Neural-network predictions for materials that may not exist

[ML-r²SCAN] Ca₈MgTi₅Ga₅Si in P4/mmm: cohesive energy (E_coh) = 3.39 eV per atom